All results below come from a machine-learned surrogate that estimates what the named method would give; none is a calculation or measurement. Some random noise has been added.

ML-estimated HSE06 | a Ge monovacancy adjacent to Li in an interstitial position in zinc-blende Si0.5Ge0.5 (ordered alloy structure) | association energy for neutral defects (isolated defects minus complex) | 1.2 eV
Q: What is the ML-estimated HSE06 association energy (> 0 is attractive) for neutral pair from neutral constituents for Cu(Ge)-Cl(Ge) in Ge? A: 1.8 eV.
Q: What is the ML-estimated HSE06 binding energy for neutral defects (energy released on pairing) for a nearest-neighbor Se(Ge)–Te(Ge) pair in diamond-cubic Ge (No. 227)? A: 1.3 eV.
For reference, the ML-estimated HSE06 binding energy (positive if they attract) (between neutral defects) for a nearest-neighbor Nb_Ge–W_Ge pair in zinc-blende Si0.5Ge0.5 (No. 216, atomically ordered alloy) is about 1.46 eV.
With the ML-estimated HSE06 functional, the complex binding energy (neutral defects, positive if bound) for the complex formed by a C interstitial and a substitutional Br impurity in diamond cubic silicon (Fd-3m) works out to 1.79 eV.
The short answer is that the ML-estimated HSE06 E_b (neutral defects, > 0 is attractive) for the Nb_Si–Mn_i complex in zincblende Si0.5Ge0.5 (an ordered alloy) is 1.21 eV.
